As5 Si6 V1 (space group I4/mcm, tetragonal); ML-DFT-r2SCAN; g(E_F): 0.166 per eV per atom
Ca2 S5 Sb1 Zn1 (space group Cmc21, orthorhombic); ML-DFT-r2SCAN; g(E_F): 0.297 per eV per atom
In1 Ir5 Mn2 Zr2 (space group P4/mbm, tetragonal); ML-DFT-r2SCAN; g(E_F): 0.370 per eV per atom
Ag1 Au8 (space group Pm-3m, cubic); ML-DFT-r2SCAN; g(E_F): 0.264 per eV per atom
Cu1 Hf1 Ni1 Zr1 (space group Amm2, orthorhombic); ML-DFT-r2SCAN; g(E_F): 0.72 per eV per atom
Ba4 Os5 Sc2 (space group Pbam, orthorhombic); ML-DFT-r2SCAN; g(E_F): 0.535 per eV per atom
Ba2 Gd3 Sn2 Tl7 (space group P42/mmc, tetragonal); ML-r2SCAN+rVV10; g(E_F): 0.514 per eV per atom
La6Ti2CN (space group P21/c); ML-DFT-r2SCAN; g(E_F): 0.76 per eV per atom
Au1 Ba2 Ge1 Ir6 (space group C2/m, monoclinic); ML-DFT-r2SCAN; g(E_F): 0.613 per eV per atom
Nd2GaO6 (space group P321); ML-DFT-r2SCAN; g(E_F): 0.487 per eV per atom
Ge2 Ni1 Sc1 (space group Immm, orthorhombic); ML-DFT-r2SCAN; g(E_F): 0.382 per eV per atom
Co5 Fe2 Ni7 Sc4 Ta1 (space group P4/mmm, tetragonal); ML-DFT-r2SCAN; g(E_F): 0.453 per eV per atom
In6 Sr5 (space group C2/m, monoclinic); ML-DFT-r2SCAN; g(E_F): 0.485 per eV per atom
Pt2 Rh4 Zn1 (space group R-3m, rhombohedral); ML-DFT-r2SCAN; g(E_F): 1.20 per eV per atom
Al3 Ga1 La1 Ni1 (space group Pmma, orthorhombic); ML-DFT-r2SCAN; g(E_F): 0.377 per eV per atom
In3 P2 Rh9 Y3 (space group P-62m, hexagonal); ML-DFT-r2SCAN; g(E_F): 0.401 per eV per atom
Ag3 Cl8 Hf1 (space group C222, orthorhombic); ML-r2SCAN+rVV10; g(E_F): 0.406 per eV per atom
Zr4C2P (space group Cmcm); ML-DFT-r2SCAN; g(E_F): 0.296 per eV per atom
Sc2TaS5 (space group C2/m); ML-r2SCAN+rVV10; g(E_F): 0.238 per eV per atom
Nb1 Sn2 Ta5 (space group P-4m2, tetragonal); ML-DFT-r2SCAN; g(E_F): 1.20 per eV per atom
Au4 Ni2 Y1 (space group I4/mmm, tetragonal); ML-DFT-r2SCAN; g(E_F): 0.572 per eV per atom
Sc2TaTiFe (space group P4/nmm); ML-DFT-r2SCAN; g(E_F): 0.87 per eV per atom
Co1 Gd1 Rh2 Y1 (space group P4/mmm, tetragonal); ML-DFT-r2SCAN; g(E_F): 0.428 per eV per atom
Ni1 Sn2 Zn2 (space group C2/m, monoclinic); ML-DFT-r2SCAN; g(E_F): 0.342 per eV per atom
Co1 Rh1 Sn1 V1 (space group F-43m, cubic); ML-DFT-r2SCAN; g(E_F): 0.435 per eV per atom
Al1 C2 Hf4 Mg1 (space group P-6m2, hexagonal); ML-DFT-r2SCAN; g(E_F): 0.422 per eV per atom
Au18 Cu1 Ho2 Pd6 V3 (space group P-6m2, hexagonal); ML-DFT-r2SCAN; g(E_F): 0.420 per eV per atom
Nb1 V1 W4 (space group P6/mmm, hexagonal); ML-DFT-r2SCAN; g(E_F): 0.438 per eV per atom
Hf4 Ni1 Rh1 (space group Cmmm, orthorhombic); ML-DFT-r2SCAN; g(E_F): 0.647 per eV per atom
Ca1 In6 Sn2 (space group P4/mmm, tetragonal); ML-DFT-r2SCAN; g(E_F): 0.435 per eV per atom
Au1 Mn8 Mo2 Pt1 Zr1 (space group C2/m, monoclinic); ML-DFT-r2SCAN; g(E_F): 0.690 per eV per atom
Mg4 N1 (space group C2/c, monoclinic); ML-DFT-r2SCAN; g(E_F): 0.229 per eV per atom